Surrogate-model predictions

the cubic ZrO₂(111)/orthorhombic LaAsTe(101) interface was studied in surrogate r²SCAN+rVV10, where its work of separation per unit area equals 0.64 J m-2. the hexagonal VB₂(101̄2)/tetragonal MgSiAs₂(101) interface was studied in surrogate r²SCAN+rVV10 (remark: this method failed a lab check: work of separation), where its work of separation per unit area equals 2.41 J m-2. Within surrogate r²SCAN+rVV10, the hexagonal PdTe(0001)/orthorhombic TiSi(001) interface is found to have a work of separation per unit area of 2.73 J m-2. C2/c Cu6Sn5(100) on Fm-3m Co2MnGe(110) was studied in surrogate r²SCAN+rVV10, where its work of separation per unit area equals 2.58 J m-2.